hexagonal Cs2Rb2GdBr3Cl4 (P6_3), (20-21)-oriented surface by ML-r2SCAN+rVV10 → IP 5.87 eV
monoclinic Fr2KGdCl6 (C2/c) by ML-r2SCAN+rVV10 → B0 19.3 GPa
monoclinic HfTi2B6 (C2/m) by ML-PBEsol + spin-orbit coupling → room-temperature resistivity 7.6 micro-ohm cm
HfMgTaOx glass (Hf:Mg:Ta = 45:31:24) by ML-r2SCAN+rVV10 (remark: a learned potential made the glass) → ΔE_form -3.37 eV/atom
cubic tin (Sn) (Fd-3m), antimony dissolved at low concentration by ML-r²SCAN → enthalpy of dissolution of the solute from its elemental form 0.15 eV
ZrAlNbYOx glass (Zr:Al:Nb:Y = 40:26:20:14) by ML-r2SCAN with HSE06's shift (remark: a learned potential made the glass; this method failed a lab check) → predicted Tauc optical gap 4.53 eV
monoclinic BaPb(PO4)2 (C2/m) by ML-HSE → static relative permittivity 12.1
orthorhombic Hg2BeTe3 (Cmc2_1), La-for-Hg substitution by ML-HSE (remark: further charges may be stable) → (−1/0) charge transition level above the VBM 1.18 eV